amorphous Li47Sn30Co23 oxide; ML-r2SCAN+rVV10 (remark: a learned potential made the glass); ΔE<sub>form</sub>: -1.98 eV/atom
titanium arsenide (Ti<sub>2</sub>As) [#62]; ML-r²SCAN; predicted band gap E<sub>g</sub>: 0.00 eV
Zn<sub>6</sub>Ag<sub>17</sub>Te<sub>4</sub>Pd [#99], (101)-oriented surface; ML-r2SCAN+rVV10; E<sub>vac</sub> − E<sub>F</sub>: 4.49 eV
β-In<sub>0.25</sub>Ga<sub>1.75</sub>O<sub>3</sub>/β-Al<sub>1.5</sub>Ga<sub>0.5</sub>O<sub>3</sub> interface on β-Ga<sub>2</sub>O<sub>3</sub>(001); an ML model of a dielectric-dependent hybrid with spin–orbit coupling (remark: this method failed a lab check); valence band discontinuity ΔE<sub>v</sub> (positive if higher in β-In<sub>0.25</sub>Ga<sub>1.75</sub>O<sub>3</sub>): 0.28 eV
ZrRu in contact with InAlAs<sub>2</sub>(001); ML-r²SCAN; interface energy per unit area: 0.60 J m-2
Al<sub>0.1875</sub>Ga<sub>0.8125</sub>N/ZnO interface on GaN(10−10); ML-HSE06 with spin–orbit coupling (remark: this method failed a lab check); conduction band discontinuity ΔE<sub>c</sub> (positive if higher in ZnO): -0.55 eV
HfPt<sub>3</sub> in contact with c-BN(001); ML-r2SCAN with HSE06 band edges (remark: this method failed a lab check); n-type barrier height: 3.49 eV
Ti<sub>2</sub>C(111) deposited on BaPdS<sub>2</sub>(110); ML-r2SCAN+rVV10 with HSE06 band edges (remark: this method failed a lab check); n-type barrier height: 0.04 eV
BaCo2As2 [I4/mmm]; ML-r²SCAN; electrical resistivity at 300 K: 33.6 μΩ·cm
ErCo₃Si₂ [Imma, no. 74], (211) slab; ML-r²SCAN; E<sub>surf</sub>: 2.27 J m-2
BeMnSe2 [I-42d]; ML-r²SCAN; effective hole mass: 1.31 m0
Ba-Au-Bi compound Ba<sub>4</sub>Au<sub>3</sub>Bi [#139]; ML-r²SCAN; E<sub>f</sub>: -0.87 eV/atom